A fitted model's guesses for possibly hypothetical materials (not calculations).

Q: What does ML-DFT-HSE06 give for Rb2NaInF6 (I4/m)?
A: The electronic permittivity is 2.04.

Task: estimate the ML-r²SCAN and r²SCAN+rVV10 result for CdIn$_{2}$Se$_{3}$S (P1, no. 1).
Answer: electronic permittivity 6.39

Task: estimate the ML-r²SCAN and r²SCAN+rVV10 result for In(NH$_{3}$)(NH$_{2}$)F$_{2}$ (P2$_{1}$/c, no. 14).
Answer: electronic permittivity 2.59

Task: estimate the ML-DFT-HSE06 result for RbAuF4 (Immm).
Answer: electronic permittivity 2.30